Machine-learning estimates, not calculations

{"formula": "wurtzite GaN", "case": "S hopping between interstitial positions, q = +2", "xc": "ML-predicted r²SCAN", "migration barrier [eV]": 1.21}
{"formula": "beta-Si₃N₄", "sg": "P6₃/m", "case": "complex formed by a Ga-on-Si substitution and a Na-on-Si substitution", "xc": "surrogate HSE06", "remark": "shallow levels aren't counted", "E(2-/3-) - E_VBM [eV]": 2.63}
{"formula": "fluorite-type NiSi₂", "case": "In–vacancy pair moving on the Si sublattice", "xc": "ML-estimated r²SCAN", "migration barrier [eV]": 1.8}
{"formula": "monoclinic HfO2", "sg": "P21/c", "case": "N on O's site next to interstitial vanadium (V, which isn't a vacancy)", "xc": "ML-estimated HSE06", "remark": "shallow levels aren't counted", "E_CBM - E(0/-) [eV]": 1.19}
{"formula": "rutile SnO₂", "case": "complex formed by a C-on-O substitution and a Ca-on-Sn substitution", "xc": "surrogate HSE06", "association energy (positive = bound) for Fermi energy at the valence band edge [eV]": 2.8}
{"formula": "bixbyite In2O3", "sg": "Ia-3", "case": "Lu on In's site next to interstitial Cu", "xc": "ML-HSE06", "association energy (positive = bound) for Fermi energy at the conduction band edge [eV]": 0.15}
{"formula": "TiO2", "sg": "P42/mnm", "case": "Fe migration by the interstitial mechanism, rutile, charge 0", "xc": "surrogate r²SCAN", "migration barrier [eV]": 0.7}
{"formula": "hafnium zirconium oxide (HfZrO₄)", "sg": "Pc", "case": "complex formed by a Ca-on-Hf substitution and a Ga-on-O substitution, an ordered alloy", "xc": "ML-predicted HSE06", "association energy (positive = bound) for Ca_Hf (q = -2) + Ga_O (q = -3) → (Ca_Hf-Ga_O) (q = -5) [eV]": -0.91}
{"formula": "theta-Al₂O₃", "case": "complex formed by a Re-on-Al substitution and a H interstitial", "xc": "surrogate HSE06", "remark": "shallow levels aren't counted", "E_CBM - E(0/-) [eV]": 1.62}
{"formula": "ZB GaAs", "case": "complex formed by a Be-on-Ga substitution and a F-on-As substitution", "xc": "ML-predicted HSE06", "association energy (positive = bound) for Fermi energy at mid-gap [eV]": 1}
{"formula": "α-quartz SiO₂", "case": "complex formed by an Y-on-Si substitution and interstitial O", "xc": "ML-predicted HSE06", "remark": "shallow levels aren't counted", "E(0/-) - E_VBM [eV]": 2.98}
{"formula": "C", "sg": "Fd-3m", "case": "As on C's site next to interstitial Li", "xc": "ML-predicted HSE06", "remark": "shallow levels aren't counted", "E(2+/+) - E_VBM [eV]": 2.56}